Estimates for ideal, clean interfaces

* Sr2Ru3O10(10-1) on top of TiAl3(001): surrogate r2SCAN+rVV10 work of interfacial separation 5.12 J m-2
* Ti2AlC(0001) on top of BaAl2O4(0001): surrogate r2SCAN+rVV10 (remark: this method failed a lab check: work of separation) work of interfacial separation 2.57 J m-2
* TlF(001) on top of Mg3Sb2(0001): surrogate r2SCAN+rVV10 work of interfacial separation 0.94 J m-2
* film of Ag(001) on YOF(0001) (rhombohedral oxyfluoride structure): surrogate r2SCAN+rVV10 (remark: this method failed a lab check: a work of adhesion's change between two substrates) work of separation (WoS) 0.46 J m-2
* HfMo2(100) on top of WS2(0001): surrogate r2SCAN+rVV10 (remark: this method failed a lab check: work of separation) work of interfacial separation 1.45 J m-2
* Fd-3m LiZn(100) on Im-3m W(110): surrogate r2SCAN+rVV10 work of interfacial separation 2.98 J m-2
* I-4 ZnGa2Te4(100) on F-43m GaSb(100): surrogate r2SCAN+rVV10 work of interfacial separation 0.65 J m-2
* HfS3(001) on top of AlInP2(100) [zincblende (110)]: surrogate r2SCAN+rVV10 work of interfacial separation 0.26 J m-2
* AlP(111)A on top of KHoS2(0001): surrogate r2SCAN+rVV10 work of interfacial separation 0.34 J m-2
* WC(10-10) on top of MgBe2N2(10-11): surrogate r2SCAN+rVV10 (remark: this method failed a lab check: work of separation) work of interfacial separation 1.05 J m-2
* Y2BiO2(101) on top of VN(100): surrogate r2SCAN+rVV10 work of interfacial separation 0.99 J m-2
* PbSe(110) on top of cubic C(111): surrogate r2SCAN+rVV10 work of interfacial separation 1.74 J m-2